Machine-learning estimates, not calculations

Crystal & Functional & Remark & W$_{sep}$ [J/m2] \\
\hline
Ir(110) [Fm$\bar{3}$m] grown on Ca$_2$GeO$_4$(010) [Pnma] & estimated r²SCAN+rVV10 & this method failed a lab check: work of separation & 1.37 \\
SnTe(111) [Fm$\bar{3}$m] grown on GaAs(111)B [F$\bar{4}$3m] & estimated r²SCAN+rVV10 & - & 0.87 \\
Ti$_2$C(110) [Fd$\bar{3}$m] grown on Sc$_2$Te$_3$(001) [Fddd] & estimated r²SCAN+rVV10 & this method failed a lab check: work of separation & 2.29 \\
TiB(001) [Pnma] grown on HgCdO$_2$(010) [C2/m] & estimated r²SCAN+rVV10 & this method failed a lab check: work of separation & 4.44 \\
YAlO$_3$(001) with an Au(001) overlayer & estimated r²SCAN+rVV10 & this method failed a lab check: a work of adhesion's change between two substrates & 1.02 \\
Hf$_2$Ge(112) [I4/mcm] grown on TaSb$_2$(001) [C2/m] & estimated r²SCAN+rVV10 & - & 3.44 \\
Co$_2$MnGe(111) [Fm$\bar{3}$m] grown on NbGe$_2$(10$\bar{1}$0) [P6$_2$22] & estimated r²SCAN+rVV10 & - & 4.08 \\
ZrN(100) [Fm$\bar{3}$m] grown on RhTe(10$\bar{1}$0) [P6$_3$/mmc] & estimated r²SCAN+rVV10 & - & 1.38 \\
FePt(001) [P4/mmm] grown on LuMg(100) [Pm$\bar{3}$m] & estimated r²SCAN+rVV10 & - & 3.91 \\
TmTl(100) [Pm$\bar{3}$m] grown on TiSi$_2$(021) [Cmcm] & estimated r²SCAN+rVV10 & - & 3.11 \\
Mg(10$\bar{1}$0) [P6$_3$/mmc] grown on SnO$_2$(110) [P4$_2$/mnm] & estimated r²SCAN+rVV10 & this method failed a lab check: work of separation & 2.27 \\
AuZn(110) [Pm$\bar{3}$m] grown on CaO(100) [Fm$\bar{3}$m] & estimated r²SCAN+rVV10 & this method failed a lab check: work of separation & 0.9 \\
Mo$_3$Ga(110) [Pm$\bar{3}$n] grown on PrCd(111) [Pm$\bar{3}$m] & estimated r²SCAN+rVV10 & - & 3.16 \\
R-3m Ba3V2O8(0001) on P2/c NiWO4(120) & estimated r²SCAN+rVV10 & - & 0.97 \\
Zr$_2$Si(101) [I4/mcm] grown on ZrN(100) [Fm$\bar{3}$m] & estimated r²SCAN+rVV10 & - & 2.65 \\
Fe$_3$Al(110) [Fm$\bar{3}$m] grown on PtGeSe(010) [Pca2$_1$] & estimated r²SCAN+rVV10 & this method failed a lab check: work of separation & 2.07 \\
Rh(111) [Fm$\bar{3}$m] grown on W$_2$C(101) [Pbcn] & estimated r²SCAN+rVV10 & - & 4.94 \\
LuMg(100) [Pm$\bar{3}$m] grown on WSi$_2$(001) [I4/mmm] & estimated r²SCAN+rVV10 & - & 3.68 \\
I41/amd Sn(110) on P6222 NbGe2(0001) & estimated r²SCAN+rVV10 & - & 1.86 \\
LiNbO$_3$(11$\bar{2}$0) [R3c] grown on InF$_3$(10$\bar{1}$4) [R$\bar{3}$c] & estimated r²SCAN+rVV10 & - & 1.57 \\
NiTe$_2$(0001) [P$\bar{3}$m1] grown on Ti$_2$O(0001) [P$\bar{3}$m1] & estimated r²SCAN+rVV10 & - & 2.75 \\
Nb$_5$Si$_3$(100) [I4/mcm] grown on Tc(10$\bar{1}$1) [P6$_3$/mmc] & estimated r²SCAN+rVV10 & - & 4.84 \\
PdGa(110) [P2$_1$3] grown on CdSe(11$\bar{2}$0) [P6$_3$mc] & estimated r²SCAN+rVV10 & this method failed a lab check: work of separation & 0.95 \\
ZrTe(10$\bar{1}$1) [P$\bar{6}$m2] grown on Pd(111) [Fm$\bar{3}$m] & estimated r²SCAN+rVV10 & - & 3.75 \\
CuPd(110) on Ga2O3(100) (β-gallia structure) & estimated r²SCAN+rVV10 & this method failed a lab check: a work of adhesion's change between two substrates & 0.97 \\
Sc$_5$Ge$_3$(10$\bar{1}$0) [P6$_3$/mcm] grown on Ta(110) [Im$\bar{3}$m] & estimated r²SCAN+rVV10 & - & 3.89 \\
YbHg(100) [Pm$\bar{3}$m] grown on Cu$_2$CdSnS$_4$(001) [I$\bar{4}$2m] & estimated r²SCAN+rVV10 & this method failed a lab check: work of separation & 2.73 \\
PtSb(10$\bar{1}$0) [P6$_3$/mmc] grown on YSi$_2$(10$\bar{1}$1) [P6/mmm] & estimated r²SCAN+rVV10 & - & 1.3 \\
Y(0001) on PtSi(111) (MnP structure) & estimated r²SCAN+rVV10 & this method has passed no lab check, and failed one on pairs that react & 3.68 \\
BP(110) [F$\bar{4}$3m] grown on LaTaO$_4$(001) [P2$_1$/c] & estimated r²SCAN+rVV10 & - & 0.75 \\
Hf$_3$Si$_2$(100) [P4/mbm] grown on CaSO$_4$(010) [Cmcm] & estimated r²SCAN+rVV10 & this method failed a lab check: work of separation & 1.11 \\
CoSi$_2$(110) with a Ce(111) overlayer & estimated r²SCAN+rVV10 & this method has passed no lab check, and failed one on pairs that react & 3.51 \\